Estimated by a model fitted to DFT

When NiSi2(110) on an InGaSb2(100) [zincblende (110)] substrate is calculated with surrogate r2SCAN+rVV10 (remark: this method failed a lab check: work of separation), the work of separation is 1.04 J m-2.

When Nb4AlC3(0001) on a ZrNi3(10-10) substrate is calculated with surrogate r2SCAN+rVV10, the work of separation is 4.88 J m-2.

When Ti3AlN(110) on a TiN(100) substrate is calculated with surrogate r2SCAN+rVV10, the work of separation is 3.63 J m-2.

We ran surrogate r2SCAN+rVV10 on LiZn(100) on a ZrN(100) substrate and found that its work of separation is 1.68 J m-2.

We ran surrogate r2SCAN+rVV10 on YSi(001) on a Co2B(110) substrate and found that its work of separation is 3.46 J m-2.

We ran surrogate r2SCAN+rVV10 on P63/mmc Os(0001) on I4/mcm Ir3Si(101) and found that its work of separation is 5.57 J m-2.

We ran surrogate r2SCAN+rVV10 on body-centered cubic W(110) on a Sb(0001) substrate and found that its work of separation is 1.91 J m-2.

We ran surrogate r2SCAN+rVV10 on HfSiO4(100) on a KAs(010) substrate and found that its work of separation is 0.55 J m-2.

We ran surrogate r2SCAN+rVV10 on BaHCl(001) on a K2MgH4(001) substrate and found that its work of separation is 0.19 J m-2.

We ran surrogate r2SCAN+rVV10 on MoP(0001) on a NdBO3(011) substrate (remark: this method failed a lab check: work of separation) and found that its work of separation is 1.57 J m-2.

When PrH2(110) on a La2Zr2O7(110) substrate is calculated with surrogate r2SCAN+rVV10 (remark: this method failed a lab check: work of separation), the work of separation is 1.09 J m-2.

When I4/mmm In(101) on P4/nmm LaOCl(001) is calculated with surrogate r2SCAN+rVV10 (remark: this method failed a lab check: work of separation), the work of separation is 0.28 J m-2.

When Mo(110) on a body-centered cubic W(100) substrate is calculated with surrogate r2SCAN+rVV10, the work of separation is 5.98 J m-2.

We ran surrogate r2SCAN+rVV10 on ZrB2(11-20) on a Ti5Si3(10-10) substrate and found that its work of separation is 4.17 J m-2.

When TiGe2(111) on a MoP2(021) substrate is calculated with surrogate r2SCAN+rVV10, the work of separation is 2.2 J m-2.

When W(110) on TiO2-terminated SrTiO3(001) is calculated with surrogate r2SCAN+rVV10 (remark: this method failed a lab check: a work of adhesion's change between two substrates), the work of separation is 2.07 J m-2.